Machine-learning estimates, not calculations

crystal & space group & case & functional & remark & location of ε(-4/-5) above the valence band edge [eV] \\
\hline
HfO2 & Pca21 & Mo_Hf-V_Hf complex & ML-HSE06 & shallow levels aren't counted & 5.17 \\